Estimates for ideal, clean interfaces

Compound & Functional & Remark & Work of separation [J/m²] \\
\hline
trigonal SrZn₂P₂ (0001) with a rhombohedral SrSn₂As₂ (0001) overlayer & ML-estimated r²SCAN+rVV10 & this method failed a lab check: work of separation & 0.8 \\